Estimates, from a fitted model

# ML-estimated band-gap energy [eV]; ML-estimated incompressibility [GPa]
Sr3FeS3.96O0.04Br, 1.6 45.5
Mg(BiS3)2 (P42/mnm, no. 136), 1.1 51
Tl4SnSb2PbS13, 1.6 23.5
Li0.5GeSr0.07Pb1.68S4, 2.1 34.4
Y4AlErTe9, 0.9 43.8
Li2Mn0.03Ni0.97S2, 1.2 47.8
CeRb8O6 (R-3, no. 148), 2.8 35.5
InAs0.75Sb0.25, 0.20 56
Cd0.97Hg0.03S, 2.3 60
Cs2SrV2O7, 3.3 34.5
Ba2HfS6, 2.4 43.4
Sr1.85Ca0.15GeSe2S2, 2.6 37.6
Te0.76Sb0.24, 0.46 30.2
ZnIn2Se0.37Te3.63, 1.4 32.2
AlTe, 2.1 27.9
EuTeO4, 2.8 107
NiSe0.9S0.1, 0.17 101
Ce15Br8P25, 0.8 61
NaNb2F7, 2.1 52
GdAg(SeO4)2 (P-1, no. 2), 3.7 69
Fe0.17Ti0.98Y0.02S2, 0.25 72
Rb10Ge4Zn4Se17, 2.3 19.6
Mn0.18Hg0.82S, 1.6 48.3
CsZn4Ga5Te12, 1.7 27.7